# Predictions of a model fitted to DFT for known or invented materials (not first-principles results)

[ML-r2SCAN+rVV10] amorphous MgSe (atomic ratio Mg:Se = 54:46) (remark: a learned potential made the glass): density = 3.4 g/cm³